# ML estimates (not calculations)

ML-r2SCAN run on FrTlF3 in Fm-3m finished: shear modulus = 13.3 GPa
ML-r2SCAN+rVV10 with HSE06 band edges run on β′-TaRu (101)/orthorhombic GeSe (100) contact (remark: this method failed a lab check) finished: electron barrier = 0.41 eV
ML-r2SCAN run on Al4ZnNi4Pt3 in P4/mbm finished: bulk modulus = 191 GPa
ML-r2SCAN run on InMgSn in P63/mmc, hexagonal finished: plasma frequency = 7.14 eV
ML-r2SCAN with HSE06's shift run on a-Sc0.62Hf0.2Al0.18OxNy (N/(N+O) = 0.44) (remark: a learned potential made the glass; this method failed a lab check) finished: estimated Tauc gap = 3.54 eV
ML-r2SCAN+U run on Rb3MoF8 in Cmm2, orthorhombic finished: hole mass = 25.1 m_e
ML-r2SCAN with HSE06 band edges run on Ca5Ag3 on ZnO(000-1) (remark: this method failed a lab check) finished: electron barrier = -0.08 eV
ML-r2SCAN run on MnCu3 in I4/mmm, (101) surface finished: surface energy = 1.83 J/m2
an ML model of the study of adsorption in HSE06+D4 (starting from r2SCAN's structures) run on Mo5AsB2 in I4/mcm, tetragonal, (1 1 2) facet finished: adsorption energy of CO by HSE06+D4 = -2.59 eV
ML-r2SCAN+U run on MoSb4O12 in I4/mmm, tetragonal (remark: without LO-TO splitting) finished: highest zone-center phonon frequency = 846 cm-1
an ML model of a dielectric-dependent hybrid + SOC run on junction between NaSbO3 and Ba0.5Sr0.5Zr0.75Sn0.25O3, strained to GdScO3 (001) (remark: this method failed a lab check) finished: hole barrier from the first layer into the second = -0.23 eV
ML-r2SCAN+rVV10 run on a-Zr0.7Al0.16Hf0.14O1.92 (remark: a learned potential made the glass) finished: Young's modulus = 144 GPa
ML-r2SCAN run on BaSrSi5N8 in Fdd2, orthorhombic finished: electronic permittivity by r2SCAN = 4.35
ML-r2SCAN run on SrPtSb in P-6m2, (10-11) surface finished: adsorption energy of NH2 by r2SCAN = -0.44 eV
ML-r2SCAN run on In in I4/mmm, tetragonal, dilute-limit Cr incorporation finished: heat of solution from its element = 0.83 eV
ML-r2SCAN with HSE06 band edges run on CaZr4(AsO4)6 in R-3, rhombohedral, V_O defect, in the growth limit that most favours this defect (remark: further charges may be stable) finished: formation energy with Fermi level in mid gap = 1.34 eV
ML-r2SCAN+rVV10 run on BeGaSnAs3 in I-42d, tetragonal, (1 0 1) facet finished: surface energy = 1.02 J/m2
ML-r2SCAN run on Ca2ScPt7As3 in I-4m2, (116) surface finished: work function = 4.44 eV
ML-r2SCAN run on ordered Ba0.5Sr0.5Ta2Bi2O9 in Pm, monoclinic, neutral V_O defect, in the oxygen-rich limit finished: formation energy = 3.93 eV
ML-r2SCAN run on Ir in Fm-3m, cubic, dilute-limit Mn incorporation finished: heat of solution from its element = -0.92 eV
ML-r2SCAN+rVV10 with HSE06 band edges run on cubic GeTe (100)/tetragonal AgAlS2 (103) heterostructure finished: valence offset (film less substrate) = 1.81 eV
ML-r2SCAN+rVV10 with HSE06 band edges run on cubic CdTe (111)A/orthorhombic Al2TiO5 (010) heterostructure finished: valence offset (film less substrate) = 3.63 eV
ML-r2SCAN+rVV10 run on monolayer MoSSe (S side down) on Ga(010) finished: unrelaxed work of separation = 0.52 J/m²
ML-r2SCAN run on PbSrMo2O8 in I-4, tetragonal finished: hole mass = 2.18 m_e